{"formula": "PdTe2 on O-terminated diamond(001)", "xc": "ML-r²SCAN", "interfacial energy γ [J/m²]": -1.05}
{"formula": "AlGaN2(000-1)–PdCu3 interface", "xc": "ML-r²SCAN", "interfacial energy γ [J/m²]": 1.95}